# Estimates from a network trained on simulations for materials that may not exist

monoclinic In5Ge3 in P2_1/m / ML-r²SCAN / estimated energy band gap 0.00 eV
(011) triclinic Ti12CsSe16 surface in P-1 / ML-RPBE / CO adsorption energy (RPBE) -1.23 eV
interface of YScO3 with AgTaO3, coherently strained to (001)-oriented LaAlO3 / an ML model of a dielectric-dependent hybrid + spin-orbit coupling (remark: this method failed a lab check) / valence band discontinuity ΔEv (positive if higher in YScO3) -0.82 eV
monoclinic Mg3P2O8 in P2_1/c / ML-HSE / estimated energy band gap 7.05 eV
tetragonal ZnAl8Y6B in P4/mmm / ML-r²SCAN / formation energy -0.44 eV per atom
amorphous Ta67Al20Mo13 oxide / ML-r²SCAN+rVV10 (remark: a learned potential made the glass) / material density 6.48 g/cm^3
ZrSeS in P213, Be on Zr's site / ML-r²SCAN with HSE06 band edges (remark: further charges may be stable) / (0/-1) charge transition level above the VBM 0.55 eV
rhombohedral SiN3 in R-3m / ML-r²SCAN+rVV10, quasi-harmonic to first order / αV/3 at room temperature (r2SCAN) 9.2 10⁻⁶/K